Machine-learning estimates, not calculations

zinc blende GaAs (space group F-43m), Zr–Zr complex (Zr_Ga–Zr_Ga) by ML-predicted HSE06 hybrid DFT => binding energy of the complex for neutral pair from neutral constituents (energy cost of separating the pair) -0.08 eV
rutile SnO2, In–B complex (In_Sn–B_Sn) by ML-predicted HSE06 hybrid DFT => binding energy of the complex for B_Sn^× + In_Sn′ -> (B_Sn–In_Sn)′ (energy cost of separating the pair) 0.49 eV
diamond cubic Si (space group Fd-3m), Ag on Si's site next to Cl on Si's site by estimated HSE06 hybrid DFT => binding energy of the complex for Ag_Si′ + Cl_Si^• -> (Ag_Si–Cl_Si)^× (energy cost of separating the pair) 2.92 eV
monoclinic ZrO2 (space group P21/c), Ga on O's site next to interstitial F by ML-predicted HSE06 hybrid DFT => binding energy of the complex for Fermi level at the host's own trapped hole's level (energy cost of separating the pair) 0.48 eV
o-HfO2 (space group Pca21), vacancy–P complex (Vac_Hf–P_O) by estimated HSE06 hybrid DFT => binding energy of the complex for P_O^• + Vac_Hf′′′′ -> (P_O–Vac_Hf)′′′ (energy cost of separating the pair) 2.55 eV
α-GaN, O–Li complex (O_i–Li_i) by ML-predicted HSE06 hybrid DFT => binding energy of the complex for EF = Ev + Eg/2 (energy cost of separating the pair) 0.55 eV
rhombohedral LaAlO3, Mn–C complex (Mn_Al–C_Al) by ML-estimated HSE06 hybrid DFT => binding energy of the complex for C_Al^• + Mn_Al^× -> (C_Al–Mn_Al)^• (energy cost of separating the pair) 0.36 eV
h-BN (space group P63/mmc), I on N's site next to Si on B's site by ML-predicted HSE06 hybrid DFT => binding energy of the complex for EF = Ev + Eg/2 (energy cost of separating the pair) 1.56 eV